Ag<sub>2</sub>Y<sub>3</sub>Zn<sub>7</sub> (R-3m) was studied in ML-r2SCAN, where its modulus of rigidity equals 39.7 GPa.
Within an ML model of the study of a defect (r2SCAN, against HSE06's band edges), a native selenium interstitial in CaO<sub>4</sub>Se (Cmce) (remark: further charges may be stable) is found to have a ΔH<sub>f</sub> of the defect at E<sub>F</sub> = E<sub>VBM</sub> + E<sub>g</sub>/2 in its most favorable growth limit of 3.92 eV.
CdIrO<sub>6</sub>Sr<sub>2</sub> (P2<sub>1</sub>/c) was studied in ML-r2SCAN, where its formation enthalpy equals -1.93 eV per atom.
Selenium diffusion via vacancies in IrSe<sub>2</sub> (P4<sub>2</sub>/mnm) (path: the easiest) was studied in ML-r2SCAN on a learned potential's paths, where its migration energy equals 1.97 eV.
Within ML-HSE06, a nitrogen atom occupying an oxygen lattice site in Ba<sub>3</sub>O<sub>5</sub>Si (I4/mcm) (remark: further charges may be stable) is found to have a charge-state transition level (0/-) referenced to the VBM of 1.49 eV.
amorphous P50Si50 oxide was studied in ML-r2SCAN+rVV10 (remark: a learned potential made the glass), where its Young's modulus of elasticity equals 57 GPa.
Within ML-r2SCAN, CsCu2H3 (Cmcm) is found to have a hole effective mass m<sub>p</sub>* of 1.36 m_e.
The (10-12) facet of MgS<sub>2</sub>Zr (P6<sub>3</sub>/mmc) (from the bulk band edges) was studied in ML-r2SCAN, where its ionization potential (IP) equals 3.74 eV.
the monoclinic As<sub>2</sub>Se<sub>3</sub>(010)/cubic InSb(110) heterojunction was studied in ML-r2SCAN+rVV10 with HSE06 band edges, where its VBO (As<sub>2</sub>Se<sub>3</sub> − InSb) equals -1.07 eV.
melt-quenched amorphous lanthanum hafnium aluminum oxide (Hf/(La+Hf+Al) = 0.32, Al/(La+Hf+Al) = 0.18) was studied in ML-r2SCAN with HSE06's shift (remark: a learned potential made the glass; this method failed a lab check), where its predicted Tauc bandgap E<sub>g</sub> equals 5.49 eV.
Ca<sub>4</sub>LiNaO<sub>2</sub>Sb<sub>2</sub> (P4/mmm) was studied in ML-HSE06 with spin-orbit coupling where it matters, averaged at 300 K, over all directions, where its average effective mass of holes with the HSE06 hybrid functional equals 0.221 m_e.
Ag<sub>2</sub>HfSSe<sub>3</sub>Sn (C2/m) was studied in ML-r2SCAN, where its predicted band gap equals 0.77 eV.